Machine-learning estimates (not simulated directly):

We ran ML-r²SCAN on Sc2WPt [No. 123] and found that its absorption of a small sphere in water (700 to 1350 nm) is 4.61 μm²/μm³.
When Mg2Ni3Al2 [No. 65] is calculated with ML-r²SCAN, the absorption of a small sphere in water (700 to 1350 nm) is 5.23 μm²/μm³.
When ZrRuCr [Imma] is calculated with ML-r²SCAN, the absorption of a small sphere in water (700 to 1350 nm) is 3.29 μm²/μm³.
When La6Ni6P17 [No. 217] is calculated with ML-r²SCAN, the absorption of a small sphere in water (700 to 1350 nm) is 2.76 μm²/μm³.